| crystal | symmetry | system | method | remark | result |
|---|---|---|---|---|---|
| ZrTi₃O₈(001) | P4₂/ncm, #138 | from the bulk band edges | ML-HSE06 | - | ionization potential 8.3 eV |
| Zr₂Mn₁₇ | Cm, #8 | - | ML-r2SCAN | - | plasma frequency 1.1 eV |
| Ca₂ZrSiAs₄S₁₂ | Ima2, #46 | - | ML-HSE06 | - | predicted band gap 2.4 eV |
| Zr₈Si₅ | C2/c, #15 | - | ML-PBEsol | - | formation energy -0.9 eV per atom |
| orthorhombic CaTiO₃(100) grown on rhombohedral BaTiF₆(10-10) | - | - | ML-r2SCAN+rVV10 with HSE06 band edges | - | valence offset (film less substrate) 3.1 eV |
| AlGeO3 | C2/m | interstitial O | ML-r2SCAN with HSE06 band edges | further charges may be stable | transition level above valence band (0/-1) 2.7 eV |
| Ca₈RuAg₂ | Cm, #8 | migration of the Ru interstitial, path: the easiest | ML-r2SCAN on a learned potential's paths | - | migration barrier 0.6 eV |
| amorphous SiO2/HfO2 with an oxide layer of 75% La and 25% Ca | - | - | ML-r2SCAN | a learned potential made the glass; this method failed a lab check; the HfO2 is largely crystalline | threshold shift -0.74 V |
| ScAlCO | P6₃mc, #186 | Mg incorporated on the Al sublattice, in the growth that favours it most | ML-r2SCAN with HSE06 band edges | further charges may be stable | formation energy with Fermi level in mid gap 1.2 eV |
| ZnO(11−20) (wurtzite structure)/Zn(0001) interface | - | - | ML-r2SCAN+rVV10 | this method failed a lab check | work of separation 1.0 J/m² |
| Cd2PaPuO8 | Cmmm | (061) surface, from the bulk band edges | ML-r2SCAN | - | ionization potential 6.8 eV |
| molybdenum containing dissolved manganese at 900 kelvin | - | - | ML-r2SCAN | - | free energy of segregation to grain boundaries -0.4 eV |
| melt-quenched amorphous Se-Si-As (27 at.% Si and 16 at.% As, balance Se) | - | - | ML-r2SCAN+D3 | a learned potential made the glass | formation energy -0.3 eV/atom |
| Ti3AlC2 on BP(110) | - | - | ML-r2SCAN | - | interface energy -0.6 J/m² |
| CsCuAs₂(001) | P4/nmm, #129 | - | ML-RPBE | - | adsorption energy of H by RPBE 0.5 eV |
| Zr₁₂PdSn₃ | P4/mmm, #123 | - | ML-r2SCAN | - | predicted band gap 0.0 eV |
| melt-quenched amorphous Se-Ge-Si (14 at.% Ge and 8 at.% Si, balance Se) | - | - | ML-r2SCAN+rVV10 | a learned potential made the glass | Young's modulus 12 GPa |
| 1L InSe on a Ni(100) electrode | - | - | ML-r2SCAN+rVV10 with HSE06 band edges | this method failed a lab check | electron barrier 0.6 eV |
| amorphous Mo65Hf35 oxynitride with 58% N | - | - | ML-r2SCAN+rVV10 | a learned potential made the glass | Young's modulus 143 GPa |
| Pt₂Ga₃/InGaAs₂(001) interface | - | - | ML-r2SCAN with HSE06 band edges | this method failed a lab check | electron barrier 0.0 eV |
| V₁₀Ge₆C(10-10) | P-31m, #162 | - | ML-r2SCAN | - | work function 4.8 eV |
| ZnBeGe₂N₄ | I-4, #82 | Li incorporated on the Zn sublattice | ML-HSE06 | further charges may be stable | transition level above valence band (0/-1) 0.5 eV |
| HfSiO₄(100) (zircon structure)/Pb(111) interface | - | - | ML-r2SCAN+rVV10 with HSE06 band edges | - | electron barrier 2.3 eV |
| Tl₂ZnSc₂O₅ | C2, #5 | - | ML-HSE06 | - | predicted band gap 2.6 eV |